# Estimates from a network trained on simulations for known or invented materials (not calculations)

We ran ML-r2SCAN on orthorhombic BaLaFeO4 (barium lanthanum iron oxide) in No. 19 and found that its electronic permittivity by r2SCAN is 4.64.